Estimates, from a fitted model

compound | ML-estimated highest zone-centre phonon frequency [wavenumbers]
barium gadolinium aluminum germanide BaGdAl2Ge8 = 305
rhombohedral Al3 B4 La1 O12 [R32] = 1362
GdAl3La4O12 = 761
yttrium manganese oxide Y2MnO4 = 635
La2CoRu0.68Ti0.32O6 = 688
Fe1.04Te0.96Se0.04 = 245
Ca2 F30 K6 Si3 Sn2 = 773
Ba2Gd3ZnSb2As3 = 219
Sr2La0.42Ni0.58Te0.91O6 = 751
tantalum aluminum oxide Ta3AlO9 = 973
K3SrHCr2O8 = 1367
Mg1.9Cd0.1Si = 302
potassium silver nitride KAgN2 = 1487
Bi1 Ca3 O3 Sb1 = 573
In0.45Ga0.55As = 257
cadmium mercury telluride Cd0.12Hg0.88Te = 153